Estimated by a model fitted to DFT

- orthorhombic RuP₂(010) on top of hexagonal ScAl₃C₃(0001): ML-estimated r2SCAN+rVV10 W_sep 1.66 J/m²
- hexagonal Mo₂GaC(101̄2) on top of trigonal SnS₂(0001): ML-estimated r2SCAN+rVV10 (remark: this method failed a lab check: work of separation) W_sep 1.42 J/m²
- cubic YMg(100) on top of tetragonal Ba₃SiO₅(110): ML-estimated r2SCAN+rVV10 (remark: this method failed a lab check: work of separation) W_sep 1.66 J/m²
- Cr(110) coating on LaScO₃(001): ML-estimated r2SCAN+rVV10 (remark: this method failed a lab check: a work of adhesion's change between two substrates) W_sep 2.1 J/m²
- α-Ti₂Se(010) on top of trigonal CaMg₂N₂(0001): ML-estimated r2SCAN+rVV10 (remark: this method failed a lab check: work of separation) W_sep 1.79 J/m²
- C15 PrMg₂(111) on top of trigonal ZrS₂(0001): ML-estimated r2SCAN+rVV10 (remark: this method failed a lab check: work of separation) W_sep 1.92 J/m²
- hcp Tl(0001) on top of cubic VN(100): ML-estimated r2SCAN+rVV10 W_sep 0.88 J/m²
- bcc Mo(111) on top of orthorhombic GeSe(001): ML-estimated r2SCAN+rVV10 (remark: this method failed a lab check: work of separation) W_sep 2.88 J/m²
- cubic Yb(100) on top of orthorhombic NiSi(111): ML-estimated r2SCAN+rVV10 W_sep 2.87 J/m²
- monoclinic ScNbO₄(110) on top of orthorhombic antiperovskite Ba₃GeO(010): ML-estimated r2SCAN+rVV10 W_sep 1.45 J/m²
- orthorhombic PtGe(101) on top of tetragonal CoGa₃(111): ML-estimated r2SCAN+rVV10 W_sep 2.26 J/m²
- orthorhombic ScGe(001) on top of tetragonal AgGaS₂(110): ML-estimated r2SCAN+rVV10 (remark: this method failed a lab check: work of separation) W_sep 1.52 J/m²
- monoclinic TaSe₃(102̄) on top of cubic BN(110): ML-estimated r2SCAN+rVV10 (remark: this method failed a lab check: work of separation) W_sep 0.25 J/m²
- Pnma Ni2Si(100) on Pnma CsPbBr3(010): ML-estimated r2SCAN+rVV10 (remark: this method failed a lab check: work of separation) W_sep 1.15 J/m²
- A15 Nb₃Te(110) on top of hexagonal Nb₂AlC(0001): ML-estimated r2SCAN+rVV10 W_sep 4.5 J/m²
- orthorhombic Ni₃B(010) on top of orthorhombic CaBr₂(010): ML-estimated r2SCAN+rVV10 (remark: this method failed a lab check: work of separation) W_sep 1.07 J/m²
- Fm-3m Al(100) on F-43m ZnSe(110): ML-estimated r2SCAN+rVV10 (remark: this method failed a lab check: work of separation) W_sep 0.7 J/m²
- Ru(0001) coating on 4H-structured SiC(101̄0): ML-estimated r2SCAN+rVV10 (remark: this method failed its lab check) W_sep 3.6 J/m²
- D88 Ti₅Si₃(101̄0) on top of tetragonal Hf₃Si₂(110): ML-estimated r2SCAN+rVV10 W_sep 4.14 J/m²
- Os(0001) coating on baddeleyite-structured HfO₂(001): ML-estimated r2SCAN+rVV10 (remark: this method failed a lab check: a work of adhesion's change between two substrates) W_sep 1.57 J/m²
- hexagonal Hf₃Al₃C₅(0001) on top of orthorhombic PtSi(011): ML-estimated r2SCAN+rVV10 W_sep 2.9 J/m²
- tetragonal Ti₂N(110) on top of rhombohedral LaCuO₃(101̄4): ML-estimated r2SCAN+rVV10 W_sep 6.23 J/m²
- P63/m LaBr3(10-10) on R-3c InF3(01-12): ML-estimated r2SCAN+rVV10 W_sep 0.51 J/m²
- monoclinic Cu₂SiS₃(010) on top of X₁-La₂SiO₅(101̄): ML-estimated r2SCAN+rVV10 W_sep 1.2 J/m²
- Fd-3m YRh2(100) on P4/mmm CoPt(001): ML-estimated r2SCAN+rVV10 W_sep 4.18 J/m²
- orthorhombic ZrGe₂(001) on top of rhombohedral Sr₂NI(101̄4): ML-estimated r2SCAN+rVV10 (remark: this method failed a lab check: work of separation) W_sep 0.92 J/m²
- SiO₂(110) [I4̄2d] on top of trigonal MgBe₂N₂(101̄1): ML-estimated r2SCAN+rVV10 W_sep 1.57 J/m²
- Fm-3m ScB12(110) on Pna21 CdP2(110): ML-estimated r2SCAN+rVV10 (remark: this method failed a lab check: work of separation) W_sep 1.96 J/m²
- cubic PtP₂(110) on top of cubic SrF₂(110): ML-estimated r2SCAN+rVV10 W_sep 0.55 J/m²
- hexagonal Li₃P(0001) on top of tetragonal KAlF₄(001): ML-estimated r2SCAN+rVV10 W_sep 0.56 J/m²
- monoclinic Ir₄Si₅(001) on top of tetragonal Bi₂O₂Se(101): ML-estimated r2SCAN+rVV10 (remark: this method failed a lab check: work of separation) W_sep 1.17 J/m²
- hexagonal Ti₂GaC(101̄0) on top of hexagonal BaNiO₃(101̄0): ML-estimated r2SCAN+rVV10 (remark: this method failed a lab check: work of separation) W_sep 1.85 J/m²